Estimates for ideal, clean interfaces

At the ML-r²SCAN+rVV10 level, Cmmm Nb5B6(010) on I4/mcm Hf2Si(101) shows a work of separation of 4.3 J/m². At the ML-r²SCAN+rVV10 level, a TiAl (101)/rock salt-type TaN (110) stack (remark: this method has passed no lab check, and failed one on pairs that react) shows a work of separation of 3.8 J/m². At the ML-r²SCAN+rVV10 level, cubic TaC (100)/cubic BN (100) (remark: this method failed a lab check: work of separation) shows a work of separation of 1.9 J/m². According to ML-r²SCAN+rVV10, P4/mcc NbTe4(100) on I4/mmm Ba2ZrO4(001) (remark: this method failed a lab check: work of separation) has a work of separation of 0.4 J/m². According to ML-r²SCAN+rVV10, Pm-3n V3Si(100) on P42/mnm SnO2(110) (remark: this method failed a lab check: work of separation) has a work of separation of 2.9 J/m². At the ML-r²SCAN+rVV10 level, Im-3m Mo(110) on Fd-3m YPt2(110) shows a work of separation of 4.1 J/m². According to ML-r²SCAN+rVV10, Fm-3m Pt(100) on Pnnm OsSb2(010) (remark: this method failed a lab check: work of separation) has a work of separation of 3.1 J/m². At the ML-r²SCAN+rVV10 level, orthorhombic Zn2SnO4 (010) [spinel (110)]/cubic AlSb (110) shows a work of separation of 2.2 J/m². At the ML-r²SCAN+rVV10 level, C2/m TaSb2(20-1) on Pnma HfSi(001) shows a work of separation of 1.6 J/m². According to ML-r²SCAN+rVV10, cubic Mo3Ga (111)/hexagonal GaS (0001) (remark: this method failed a lab check: work of separation) has a work of separation of 1.2 J/m². According to ML-r²SCAN+rVV10, orthorhombic SrNbO3 (100)/tetragonal BiOCl (001) (remark: this method failed a lab check: work of separation) has a work of separation of 0.8 J/m². At the ML-r²SCAN+rVV10 level, P63/mmc CuS(0001) on Pm-3m AuZn(111) shows a work of separation of 1.5 J/m². At the ML-r²SCAN+rVV10 level, tetragonal NbIr (101)/hexagonal SrAg5 (0001) shows a work of separation of 2.8 J/m². At the ML-r²SCAN+rVV10 level, tetragonal ZnSb2O6 (100)/cubic BaZrO3 (100) shows a work of separation of 1 J/m². At the ML-r²SCAN+rVV10 level, hexagonal PtSb (10-10)/hexagonal SrCuAs (0001) (remark: this method failed a lab check: work of separation) shows a work of separation of 1.1 J/m². According to ML-r²SCAN+rVV10, cubic PrPt2 (110)/orthorhombic CoGe2 (201) has a work of separation of 2.9 J/m². At the ML-r²SCAN+rVV10 level, F-43m ZnS(110) on Fd-3m Gd2Sn2O7(110) shows a work of separation of 0.8 J/m². According to ML-r²SCAN+rVV10, cubic Ba3SnO (110)/cubic NaCl (100) (remark: this method failed a lab check: work of separation) has a work of separation of 0.3 J/m². According to ML-r²SCAN+rVV10, tetragonal NbAs (001)/orthorhombic HfGe2 (010) has a work of separation of 4.2 J/m². At the ML-r²SCAN+rVV10 level, Cmcm ScGe(010) on P6/mmm LaCu2(0001) shows a work of separation of 2.3 J/m². At the ML-r²SCAN+rVV10 level, I4/mmm La2BiO2(101) on Fm-3m Ca(100) shows a work of separation of 1.8 J/m². According to ML-r²SCAN+rVV10, Im-3m Mo(110) on P212121 BeO2H2(001) (remark: this method failed a lab check: work of separation) has a work of separation of 0.8 J/m². According to ML-r²SCAN+rVV10, cubic Pd (110)/orthorhombic Nb5B6 (010) has a work of separation of 5 J/m². At the ML-r²SCAN+rVV10 level, a Cd (0001)/MgAl2O4 (001) stack (remark: this method failed a lab check: a work of adhesion's change between two substrates) shows a work of separation of 0.4 J/m². According to ML-r²SCAN+rVV10, I41md NbAs(001) on Pm-3m ErMg(110) has a work of separation of 3.3 J/m². At the ML-r²SCAN+rVV10 level, tetragonal AgGaTe2 (110)/trigonal CaCd2P2 (0001) shows a work of separation of 0.5 J/m². According to ML-r²SCAN+rVV10, cubic LaZn (110)/cubic Cr (110) has a work of separation of 2.7 J/m². According to ML-r²SCAN+rVV10, orthorhombic ScGe (111)/cubic RuAl (110) has a work of separation of 3.1 J/m². According to ML-r²SCAN+rVV10, orthorhombic Pd3S (001)/tetragonal Ni3P (100) has a work of separation of 2.9 J/m². At the ML-r²SCAN+rVV10 level, tetragonal Ba4As2O (001)/cubic AlAs (110) shows a work of separation of 0.6 J/m². According to ML-r²SCAN+rVV10, P42/mnm RuO2(110) on Fm-3m KH(100) (remark: this method failed a lab check: work of separation) has a work of separation of 1.3 J/m². At the ML-r²SCAN+rVV10 level, trigonal SrMg2N2 (0001)/4H SiC (0001)A shows a work of separation of 2.9 J/m².